Values estimated by a neural network for materials that may not exist (not simulated directly).

SrLa<sub>2</sub>Se<sub>4</sub> [Cmcm] by ML-r²SCAN+rVV10 shifted to the HSE06 gap => onset of direct absorption at 10 per μm 3.21 eV
PbZr<sub>2</sub>O<sub>6</sub> [P4<sub>2</sub>/mnm] by ML-HSE06 => estimated least direct gap 3.02 eV
Na2CuSiO4 [P42/m] by ML-r²SCAN+U+rVV10 => density 3.43 g/cm³
Al1 Mn1 S7 Sm3 [P6<sub>3</sub>], at a temperature of 300 K by ML-r2SCAN => isochoric heat capacity 1.74 MJ/(m³ K)
Zr<sub>2</sub>Ta<sub>6</sub>O<sub>19</sub> [P6<sub>3</sub>/mcm] by ML-r²SCAN shifted to the HSE06 gap => refractive index at 589 nm 2.14
Nb4Fe5S9O6 [Pnma] by ML-r²SCAN+U => mean field temperature 394 K
Al<sub>4</sub>Ir<sub>2</sub>PtZn [R-3m] by ML-r2SCAN => interband ε2 (1.25 eV) 26.2
Ag<sub>2</sub>LiTaS<sub>4</sub> [P-42m] by ML-r²SCAN with spin–orbit coupling => conduction spin splitting 9.3 meV
Lu<sub>2</sub>Mg<sub>3</sub>Al<sub>4</sub>Ir<sub>4</sub>Pt [P3m1] by ML-r2SCAN => reflectance (650 nm) 57.7 %
TiMo<sub>8</sub> [I4/mmm] by ML-r2SCAN => Young's modulus 305 GPa
Zr<sub>9</sub>Se<sub>4</sub>Fe [P6<sub>3</sub>/mmc] by ML-r2SCAN => net magnetic moment 0.001 μB per atom
NaAlF<sub>4</sub> (sodium tetrafluoroaluminate) [P4/mbm] by ML-r²SCAN+rVV10 => cohesive energy 5.06 eV/atom
BiAg<sub>3</sub>Se<sub>4</sub> [I-42m] by ML-r2SCAN => vibrational free energy (600 K) -255 meV/atom
MgHgCd<sub>2</sub>S<sub>4</sub> [I-42m] by ML-r2SCAN => electron mass (along c) 0.199 m_e
Pd<sub>6</sub>Ag<sub>3</sub>S [P2/m] by ML-r2SCAN => Young's modulus 88 GPa
RbLa<sub>2</sub> [Imma] by ML-r2SCAN => least unscreened plasma energy over polarisations 1.68 eV
I-42d MgGeP2(100) on P4/nmm LaOF(101) by ML-r²SCAN+rVV10 with HSE06 band edges => conduction offset (film less substrate) -1.55 eV
GdCuNb [P-62m] by ML-r2SCAN => interband ε2 (1.5 eV) 29.0
Pmc21 AlInN2(010) [wurtzite (10-10)] on P63/mmc MoSe2(0001) by ML-r²SCAN+rVV10 => shortest distance across 3.00 Å
CsPdPSe<sub>4</sub> [I4/mcm] by ML-r²SCAN+rVV10 => electron mass (in the ab plane) 0.85 m_e
CaPd<sub>4</sub>Ga<sub>2</sub>Al [R-3m] by ML-r2SCAN => resistivity times mean free path along best axis 9.7 ×10⁻¹⁶ Ω m²
Co<sub>5</sub>PdS<sub>8</sub> [Pmmm] by ML-r2SCAN => states at the Fermi level 0.350 per eV per atom
Cs<sub>2</sub>CrO<sub>4</sub> (cesium chromate) [C2/m] by ML-r²SCAN+U => mean phonon frequency 312 cm-1
Cu5SiIr [P4/mmm] by ML-r2SCAN => resistivity times mean free path along worst axis 12.1 ×10⁻¹⁶ Ω m²